Values estimated by a neural network for known or invented materials (not simulated directly)

With ML-r2SCAN+D3, we obtain for As₅₆S₃₁Si₁₃ glass (remark: a learned potential made the glass) a formation energy of -0.1 eV atom⁻¹.

Calculations on Ge₂₀Se₅₆Te₂₄ glass with ML-r2SCAN+rVV10 (remark: a learned potential made the glass) yield a mass density (ρ) of 4.6 g/cm3.

With ML-hybrid DFT (HSE06), we obtain for a vacant O site (Va_O) in CaMg₃O₄ in Cm, no. 8 (remark: further charges may be stable) an E(+/0) - E_VBM of 3.4 eV.

With an ML model of the study of a defect (r2SCAN+rVV10, against HSE06's band edges), we obtain for Si at an interstitial site (Siᵢ) in SnAg₂Te₂Se in Cmc2₁, no. 36 (remark: further charges may be stable) an energy of formation of the defect with the Fermi energy at the gap centre, in the growth limit that favours it of 2.0 eV.